Estimates, from a fitted model

For each compound: ML-estimated lowest direct gap [electron-volts]; ML-estimated thermal conductivity [W/(m K)]; ML-estimated melting temperature [K]
SmZn3P3 | 1.5 3.22 1516
Mo0.96La0.04S2 | 1.7 41.1 1558
MoSe1.95Te0.05 | 1.4 23.4 1514
H9SnC5NBr3 | 3.5 1.31 426
Ru0.95Pr0.05S1.9 | 1.7 13.7 1864
Ba0.07Sr0.93TiO3 | 3.7 7.2 2197
Sr0.25Ba0.75I2 | 4.8 0.56 925
CsHg9BrSe6Cl6 | 2.7 0.307 748
Sb2SO6 | 4.9 2.28 739
(CH3OH3)3Bi2I9 | 2.3 0.84 491
La2Ga6Ni3PdO16 | 3.1 2.60 1702
KPtCl3 | 2.8 1.04 665
Cs2AgBiBr5.3I0.7 | 2.5 0.309 821
BaPt0.04Pd0.96Cl4 | 2.9 0.99 851
Cs2AgBiBr1.5I4.5 (space group Fm-3m, cubic) | 2.1 0.285 796
Rh(GeAs)3 | 0.9 4.68 1094
CoScO3 | 2.4 7.3 1990
NiGa2Se4 | 1.2 3.68 1215
LaGaP2 | 1.3 3.17 1641
SbKAg2O4 | 2.4 1.61 1156
Ge0.58Ga0.42O | 3.5 6.4 1205
Ge0.03Sn0.97Te | 0.10 2.52 1011
In6GeS10 | 2.5 1.25 1206
CsZn4Ga5S12 | 3.6 1.96 1367